Estimated by a model fitted to DFT

film of Ag₂BaSnS₄(001) on K₂PtCl₄(001); estimated r²SCAN+rVV10; interface separation energy 0.2 J m-2
Ti-ended Ti<sub>2</sub>AlC (0001)/Bi (0001) interface; estimated r²SCAN+rVV10 (remark: this method has passed no lab check, and failed one on pairs that react); work of interfacial separation per unit area 2.2 J m-2
LuMg (100) [Pm-3m]/Ga<sub>2</sub>O<sub>3</sub> (100) [C2/m]; estimated r²SCAN+rVV10 (remark: this method failed a lab check: work of separation); interface separation energy 2.7 J m-2
Tl(0001) on B-ended VB2(0001) (aluminium diboride structure); estimated r²SCAN+rVV10 (remark: this method has passed no lab check, and failed one on pairs that react); work of interfacial separation per unit area 1.6 J m-2
Pm-3m TaIr3(100) on R-3m NaInSe2(10-14); estimated r²SCAN+rVV10 (remark: this method failed a lab check: work of separation); interface separation energy 2 J m-2
P-3m1 PtTe2(0001) on I41/a BaWO4(101); estimated r²SCAN+rVV10 (remark: this method failed a lab check: work of separation); interface separation energy 0.3 J m-2
Si-ended RuSi (111)/Os (0001) interface; estimated r²SCAN+rVV10 (remark: this method has passed no lab check, and failed one on pairs that react); work of interfacial separation per unit area 4.5 J m-2
Cd (10-10) [P6<sub>3</sub>/mmc]/GeSe (100) [Pnma]; estimated r²SCAN+rVV10 (remark: this method failed a lab check: work of separation); interface separation energy 0.6 J m-2
Mg (0001) [P6<sub>3</sub>/mmc]/PdCu<sub>3</sub> (111) [Pm-3m]; estimated r²SCAN+rVV10; interface separation energy 2.6 J m-2
PtTe<sub>2</sub> (0001) [P-3m1]/BaHI (001) [P4/nmm]; estimated r²SCAN+rVV10 (remark: this method failed a lab check: work of separation); interface separation energy 0.2 J m-2
TiO (20-1) [C2/m]/TaNi<sub>3</sub> (010) [Pmmn]; estimated r²SCAN+rVV10; interface separation energy 3.4 J m-2
Sb<sub>2</sub>Se<sub>3</sub> (100) [Pnma]/Cu<sub>3</sub>TaTe<sub>4</sub> (100) [P-43m]; estimated r²SCAN+rVV10; interface separation energy 0.4 J m-2
InS (100) [Pnnm]/AgLaOS (102) [P4/nmm]; estimated r²SCAN+rVV10; interface separation energy 0.8 J m-2
Nb<sub>3</sub>Al<sub>2</sub>C (110) [P4<sub>1</sub>32]/LaNi<sub>2</sub> (110) [Fd-3m]; estimated r²SCAN+rVV10; interface separation energy 3.6 J m-2
HfW<sub>2</sub> (111) [Fd-3m]/Cs<sub>2</sub>GeF<sub>6</sub> (111) [Fm-3m]; estimated r²SCAN+rVV10 (remark: this method failed a lab check: work of separation); interface separation energy 1 J m-2
Ir (111) [Fm-3m]/SrCl<sub>2</sub> (111) [Fm-3m]; estimated r²SCAN+rVV10 (remark: this method failed a lab check: work of separation); interface separation energy 0.6 J m-2